Estimated by a model fitted to DFT

crystal & method & separation work [J/m²] \\
\hline
Ag$_2$O(100) covered by CaSO$_4$(010) & surrogate r2SCAN+rVV10 & 0.71 \\
LaPd$_3$(111) covered by Ti$_8$C$_5$(01$\bar{1}$5) & surrogate r2SCAN+rVV10 & 3.27 \\